BL CoPdSe4 was studied in ML-r²SCAN+rVV10 (remark: this method failed a lab check), where its interfacial work of separation equals 0.651 J m-2.

bilayer Sb2Se3 (space group 2) was studied in ML-r²SCAN+rVV10 (remark: this method failed a lab check), where its interfacial work of separation equals 0.302 J m-2.

Within ML-r²SCAN+rVV10, BL NiGa2Se4 (remark: this method failed a lab check) is found to have an interfacial work of separation of 0.272 J m-2.

BL YCuP2Se6 was studied in ML-r²SCAN+rVV10 (remark: this method failed a lab check), where its interfacial work of separation equals 0.257 J m-2.

BL NbFeSe4 was studied in ML-r²SCAN+rVV10 (remark: this method failed a lab check), where its interfacial work of separation equals 0.356 J m-2.

Within ML-r²SCAN+rVV10, BL TlBr3 (remark: this method failed a lab check) is found to have an interfacial work of separation of 0.208 J m-2.

Within ML-r²SCAN+rVV10, bilayer Li2WSe4 (remark: this method failed a lab check) is found to have an interfacial work of separation of 0.205 J m-2.

bilayer PdReO2F4 was studied in ML-r²SCAN+rVV10 (remark: this method failed a lab check), where its interfacial work of separation equals 0.363 J m-2.